# A fitted model's guesses

Compound	Symmetry	Case	Method	Remark	Transition level above valence band (0/-1) [eV]
rhombohedral K4CdAsP	R3m	Cd self-interstitial (Cd_i)	ML-r²SCAN+rVV10 with HSE06 band edges	further charges may be stable	1.41
tetragonal CuInGeSe4	I-4	Cu vacancy (VCu)	ML-DFT-HSE06	further charges may be stable	0.03
olivine-type calcium thiosilicate	-	N-for-S substitution (NS)	ML-r²SCAN with HSE06 band edges	further charges may be stable	1.12
trigonal molybdenum sulfide selenide	P-3m1	Tm-for-Mo substitution (TmMo)	ML-r²SCAN+rVV10 with HSE06 band edges	further charges may be stable; 4f levels left out	0.17
triclinic Ac6PtI10	P-1	Se-for-I substitution (SeI)	ML-DFT-HSE06	further charges may be stable	0.30
triclinic Cs3RbTlAl3S8	P-1	Cs vacancy (VCs)	ML-r²SCAN+rVV10 with HSE06 band edges	further charges may be stable	0.96
orthorhombic KCuHfSeS2	Cmcm	Bi-for-S substitution (BiS)	ML-DFT-HSE06	further charges may be stable	0.59
CaZnS2	P63mc	N on S's site	ML-r²SCAN+rVV10 with HSE06 band edges	further charges may be stable	0.71